Estimates, from a fitted model

Columns: ML-estimated shear modulus μ [GPa]; ML-estimated thermal conductivity κ [W/(m K)]
ZnC = 63 9.7
La3Co2Mg7 = 24 3.35
Ni4Sb7.82Sn4.18 = 40 24.7
LiNi3P4H8NO16 (C2/c) = 34 2.62
Cr2Ag2Te7 = 18 3.13
Fe6WO12 = 72 5.3
Zr6AlSiC4 = 120 19.2
Ti3Si0.39Ge0.61C2 = 130 32.1
YbAl3As4 = 33 5.7
Ni6Mg5 = 43 56
Sr5MnAu6O16 = 41 2.27
Co1.68Al1.32O4 = 90 9.3
Hf0.7Ti0.3B1.97 = 250 93
GeC = 160 536
K3AlI6 = 5.0 0.422
YGe3 = 43 19.8
In2Pb = 8 21.5
Zn0.06Mg1.94Si0.49Sn0.5Bi0.01 = 38 3.05
La2Cd3Ag2Te6S = 19 0.51
AsP2S = 13 4.85
BaCa2AlHg2F13 = 23 0.89
K4MgSb3F15 = 14 0.93
Dy2SrRh2O7 = 73 2.31
LaFeMo = 26 4.87
Ca3La8Al8O27 = 100 3.83
KCaF3 (potassium calcium fluoride) = 28 4.44
Ca2Tm4Si5O18 = 61 2.67
Cu2.43Fe0.47Ca0.108Ge0.012Al1.98Si3Se12 = 22 1.85
ordered Na3CoI0.5Cl6.5 = 9 0.77
Ba2YMn3O7 = 63 2.46
FePtI7 = 8 0.98
Al0.92Ga0.08As0.533Sb0.467 = 36 10.9